Pd<sub>3</sub>NbZr<sub>4</sub> (P4/mmm) by ML-r2SCAN → enthalpy of formation -0.5 eV/atom
AuSBr (Amm2) by ML-r2SCAN+rVV10 → bulk elastic modulus 23 GPa
BiAg<sub>2</sub>Be<sub>3</sub>YSe<sub>7</sub> (P2<sub>1</sub>/m) by ML-r2SCAN+rVV10, without spin-orbit coupling, averaged at 300 K, over all directions → avg. m<sub>h</sub>* 0.7 m_0
cubic InAs(110) covered by cubic MgSe<sub>2</sub>(110) by ML-r2SCAN+rVV10 (remark: this method failed a lab check) → work of separation W<sub>sep</sub> 0.8 J/m²
Y2Fe23Ni2B14 (Fm-3m), (331) surface by ML-r2SCAN → surface energy σ 2.5 J/m²
GaSc2 (P63/mmc) by ML-r2SCAN → r2SCAN plasma frequency 2.5 eV
BeTa<sub>3</sub>N (Pm) by ML-r2SCAN → shear modulus G 149 GPa
amorphous Al0.5Y0.5O1.29N0.14 on Si by ML-r2SCAN with hybrid band edges (remark: a learned potential made the glass; this method failed a lab check) → conduction-band offset ΔE<sub>c</sub> (Al<sub>0.5</sub>Y<sub>0.5</sub>O<sub>1.29</sub>N<sub>0.14</sub> relative to Si) 1.6 eV
Ba2ScYSe4 (P2/m) by ML-r2SCAN+rVV10 → bulk elastic modulus 61 GPa
W<sub>3</sub>Al (Fm-3m) by ML-r2SCAN → mean linear CTE at 300 K 6 ppm/K
GaNi<sub>8</sub>Y<sub>3</sub> (I4/mmm) by ML-r2SCAN → estimated E<sub>gap</sub> 0.0 eV
monoclinic Li₆O(AsO₄)Br (Cm) by ML-r2SCAN → optical dielectric constant 2.8
Ta<sub>3</sub>Lu<sub>7</sub>O<sub>8</sub> (Fm-3m) by ML-PBEsol → enthalpy of formation -2.5 eV/atom
Al(111) on a rock salt-structured LiCl(110) substrate by ML-r2SCAN+rVV10 with HSE06 band edges → electron barrier height 3.6 eV
SnAgScSe<sub>3</sub> (Cmcm) by ML-r2SCAN → valence-band hole effective mass 0.6 m_0
NaTa<sub>x</sub>Sb<sub>1−x</sub>O<sub>3</sub> (x = 0.75)/Sr<sub>0.5</sub>Pb<sub>0.5</sub>Hf<sub>0.5</sub>Ge<sub>0.5</sub>O<sub>3</sub> heterojunction, strained to NdGaO<sub>3</sub> (001) by an ML model of a dielectric-dependent hybrid+SOC (remark: this method failed a lab check) → band offset CBM(Sr<sub>0.5</sub>Pb<sub>0.5</sub>Hf<sub>0.5</sub>Ge<sub>0.5</sub>O<sub>3</sub>) − CBM(NaTa<sub>0.75</sub>Sb<sub>0.25</sub>O<sub>3</sub>) 0.6 eV
PuU<sub>3</sub>K<sub>4</sub>O<sub>12</sub> (R3) by ML-r2SCAN+rVV10, without spin-orbit coupling, averaged at 300 K, over all directions → avg. m<sub>h</sub>* 26 m_0
Pd<sub>15</sub>Ni<sub>7</sub>In<sub>5</sub>Hf<sub>22</sub>Ca<sub>21</sub> (P-62m) by ML-r2SCAN → estimated E<sub>gap</sub> 0.0 eV
PdSr<sub>3</sub>As<sub>4</sub> (Immm) by ML-r2SCAN → ρ(300 K) 82 micro-ohm cm
TaPb<sub>3</sub>RbO<sub>9</sub> (P2<sub>1</sub>) by ML-r2SCAN → shear modulus G 40 GPa
Ag<sub>2</sub>Y<sub>2</sub>Te<sub>3</sub>Se (Cm) by ML-r2SCAN+rVV10 → shear modulus G 24 GPa
amorphous Zr0.5Sm0.5O1.27N0.32 on GaN by ML-r2SCAN with hybrid band edges (remark: a learned potential made the glass; this method failed a lab check; 4f levels left out) → conduction-band offset ΔE<sub>c</sub> (Zr<sub>0.5</sub>Sm<sub>0.5</sub>O<sub>1.27</sub>N<sub>0.32</sub> relative to GaN) 1.1 eV
DyTaBe4GeSN6 (P3m1) by ML-r2SCAN → mean linear CTE at 300 K 6 ppm/K
TiCrNaO<sub>4</sub> (Pmc2<sub>1</sub>), Na vacancy hopping, ion charge: 2, path: the easiest by ML-HSE06 on a learned potential's paths → E<sub>m</sub> 0.8 eV
WIn<sub>3</sub>N<sub>5</sub> (P1), neutral point defect V<sub>W</sub>, at the W-rich extreme by ML-r2SCAN → E<sub>f</sub> 7.0 eV
NaBiO2 (Cmcm) by ML-r2SCAN (remark: without LO-TO splitting) → highest optical phonon frequency at Γ 553 1/cm
ZrMgLa<sub>2</sub>O<sub>6</sub> (R-3) by ML-r2SCAN → optical dielectric constant 4.4
PtIr<sub>2</sub>FeV (Pbam) by ML-r2SCAN+rVV10 → estimated E<sub>gap</sub> 0.0 eV
LaAl<sub>x</sub>In<sub>1−x</sub>O<sub>3</sub> (x = 0.5)/La<sub>0.5</sub>Bi<sub>0.5</sub>Al<sub>0.25</sub>Sc<sub>0.75</sub>O<sub>3</sub> heterojunction, strained to Ba<sub>0.5</sub>Ca<sub>0.5</sub>TiO<sub>3</sub> (001) by an ML model of a dielectric-dependent hybrid+SOC (remark: this method failed a lab check) → band offset CBM(La<sub>0.5</sub>Bi<sub>0.5</sub>Al<sub>0.25</sub>Sc<sub>0.75</sub>O<sub>3</sub>) − CBM(LaAl<sub>0.5</sub>In<sub>0.5</sub>O<sub>3</sub>) -1.7 eV
GeP2 (Pbam), Si on P's site, in the growth that favours it most by ML-r2SCAN+rVV10 with HSE06 band edges (remark: further charges may be stable) → midgap formation energy 1.3 eV
AlAs0.75Sb0.25/Al0.9375Ga0.0625As0.75Sb0.25 on InAs(001) by ML-HSE06+SOC (remark: this method failed a lab check) → band offset VBM(AlAs<sub>0.75</sub>Sb<sub>0.25</sub>) − VBM(Al<sub>0.9375</sub>Ga<sub>0.0625</sub>As<sub>0.75</sub>Sb<sub>0.25</sub>) 0.0 eV
RhYB<sub>4</sub> (I4/mmm) by ML-r2SCAN → bulk elastic modulus 211 GPa